Learned estimates of DFT results

Within ML-r²SCAN, the (111) face of Al<sub>2</sub>B<sub>28</sub>Ca (No. 1) (from the bulk band edges) is found to have an ionisation energy of 4.95 eV.
The (010) face of NiP<sub>2</sub>S<sub>6</sub>Zn (No. 14) (from the bulk band edges) was studied in ML-HSE06, where its ionisation energy equals 7.02 eV.
The (100) face of Au<sub>2</sub>F<sub>8</sub>Pd (No. 14) (from the bulk band edges) was studied in ML-HSE06, where its ionisation energy equals 9.62 eV.
The (112) face of strontium magnesium fluoride (No. 88) (from the bulk band edges) was studied in ML-HSE06, where its ionisation energy equals 10.28 eV.
Within ML-r²SCAN, the (102) face of BN<sub>4</sub>PZn<sub>2</sub> (No. 82) (from the bulk band edges) is found to have an ionisation energy of 6.37 eV.
Within ML-HSE06, the (102) face of ordered Ca<sub>0.75</sub>Sr<sub>0.25</sub>O (No. 47) (from the bulk band edges) is found to have an ionisation energy of 4.75 eV.
Within ML-r²SCAN, the (100) face of AlLaO<sub>6</sub>ScY (No. 2) (from the bulk band edges) is found to have an ionisation energy of 6.39 eV.
The (001) face of CaCuGe<sub>4</sub>O<sub>10</sub> (No. 130) (from the bulk band edges) was studied in ML-r²SCAN, where its ionisation energy equals 4.90 eV.
Within ML-HSE06, the (101) face of BaCuLaS<sub>3</sub> (No. 62) (from the bulk band edges) is found to have an ionisation energy of 5.72 eV.
The (311) face of BeCs<sub>2</sub>MoO<sub>4</sub> (No. 216) (from the bulk band edges) was studied in ML-HSE06, where its ionisation energy equals 2.87 eV.
Within ML-HSE06, the (0001) face of Ge<sub>2</sub>P<sub>2</sub>S<sub>5</sub> (No. 164) (from the bulk band edges) is found to have an ionisation energy of 5.54 eV.
Within ML-HSE06, the (010) surface of CdWON2 (Pmc21) (from the bulk band edges) is found to have an ionisation energy of 6.20 eV.
The (11-20) face of Mg<sub>2</sub>P<sub>2</sub>Zn (No. 156) (from the bulk band edges) was studied in ML-r²SCAN, where its ionisation energy equals 4.52 eV.
Within ML-HSE06, the (100) surface of Zn2Ta2O7 (P-1) (from the bulk band edges) is found to have an ionisation energy of 7.93 eV.
The (213) face of Ag<sub>2</sub>GeHgS<sub>4</sub> (No. 82) (from the bulk band edges) was studied in ML-r²SCAN+rVV10, where its ionisation energy equals 6.00 eV.
The (001) surface of KCaNb2O6F (Imma) (from the bulk band edges) was studied in ML-HSE06, where its ionisation energy equals 6.00 eV.
Within ML-r²SCAN, the (110) face of O<sub>7</sub>Sn<sub>2</sub>Zn<sub>3</sub> (No. 36) (from the bulk band edges) is found to have an ionisation energy of 7.50 eV.
The (103) face of B<sub>4</sub>GeSe<sub>4</sub> (No. 82) (from the bulk band edges) was studied in ML-r²SCAN+rVV10, where its ionisation energy equals 5.36 eV.
The (001) surface of Cu(OH)Br (P21/c) (from the bulk band edges) was studied in ML-r²SCAN+rVV10, where its ionisation energy equals 6.16 eV.
Within ML-HSE06, the (20-1) face of N<sub>3</sub>Sr<sub>2</sub>Ta (No. 15) (from the bulk band edges) is found to have an ionisation energy of 3.97 eV.
Within ML-r²SCAN+rVV10, the (100) face of F<sub>4</sub>H<sub>2</sub>U (No. 65) (from the bulk band edges) is found to have an ionisation energy of 5.91 eV.
Within ML-r²SCAN+U, the (10-11) face of NiSe<sub>6</sub>Sr<sub>4</sub> (No. 167) (from the bulk band edges) is found to have an ionisation energy of 5.20 eV.
Within ML-r²SCAN+U, the (121) face of LaO<sub>3</sub>Sb (No. 62) (from the bulk band edges) is found to have an ionisation energy of 5.27 eV.
The (001) face of Ge<sub>8</sub>Mg<sub>2</sub>Na<sub>2</sub>O<sub>19</sub> (No. 5) (from the bulk band edges) was studied in ML-r²SCAN, where its ionisation energy equals 7.79 eV.